Estimates for ideal, clean interfaces

fcc silver(111)/α-Pt2Si(112) stack / ML-r2SCAN+rVV10 / ideal work of separation (W_sep): 2.41 J m⁻²
Fd-3m Fe3O4(111) on Fm-3m Th(111) / ML-r2SCAN+rVV10 / ideal work of separation (W_sep): 2.75 J m⁻²